Cs3CuF6 in Ia-3, cubic | ML-r2SCAN | shear modulus μ 9 GPa
HfNi5Pt6 in Cmmm, orthorhombic | ML-r2SCAN | bulk elastic modulus 227 GPa
CsEr2C5S in P6_3/mmc, hexagonal | ML-HSE06 (remark: 4f levels left out) | estimated bandgap energy 0.0 eV
MgZr2H6 in P-3m1, trigonal | ML-r2SCAN+rVV10 | bulk elastic modulus 112 GPa